Estimated by a model fitted to DFT

- WSi2(001)/monoclinic HfO2(11-1) interface: estimated r2SCAN+rVV10 (remark: this method failed a lab check: work of separation) work of separation W_sep 1.75 J m-2
- Cr3C(011)/Ni2Ge(001) interface: estimated r2SCAN+rVV10 work of separation W_sep 5.16 J m-2
- SiTe2(10-10)/NbRu(111) interface: estimated r2SCAN+rVV10 work of separation W_sep 3.06 J m-2
- In(001)/cubic ZnS(100) interface: estimated r2SCAN+rVV10 (remark: this method failed a lab check: work of separation) work of separation W_sep 0.97 J m-2